Estimated by a model fitted to DFT

ML-predicted hybrid DFT (HSE06) run on alpha-stannous oxide, complex formed by Ga at the Sn position and B at the Sn position (remark: shallow levels aren't counted) finished: Ec − ε(+/0) = 0.54 eV
surrogate hybrid DFT (HSE06) run on β-gallium(III) oxide in C2/m, complex formed by Cl in an interstitial position and Zr at the Ga position finished: pair binding energy for (Zr_Ga–Cl_i)^{+} formed from Zr_Ga^{+} + Cl_i^{0} (energy released on pairing) = 0.29 eV
estimated DFT (r2SCAN) run on Si2N2O in Cmc21, Pd migration by the interstitial mechanism, orthorhombic, charge +2 finished: migration barrier = 0.59 eV
ML-estimated hybrid DFT (HSE06) run on 4H-silicon carbide in P63mc, complex formed by a Si-on-C antisite defect and Cl at the Si position (remark: shallow levels aren't counted) finished: ε(2+/+) − Ev = 1.07 eV
surrogate hybrid DFT (HSE06) run on sapphire (aluminum oxide), complex formed by Zn at the Al position and Ca at the Al position (remark: shallow levels aren't counted) finished: Ec − ε(-/2-) = 6.26 eV
estimated hybrid DFT (HSE06) run on alpha-quartz SiO2 in P3221, interstitial H next to interstitial Li (remark: shallow levels aren't counted) finished: ε(2+/0) − Ev = 3.59 eV
estimated hybrid DFT (HSE06) run on cubic BAs in F-43m, C on As's site next to Ca on B's site (remark: shallow levels aren't counted) finished: ε(-/2-) − Ev = 1.29 eV
ML-estimated hybrid DFT (HSE06) run on aluminum nitride (AlN), complex formed by Hf at the Al position and Br at the N position (remark: shallow levels aren't counted) finished: ε(0/-) − Ev = 5.21 eV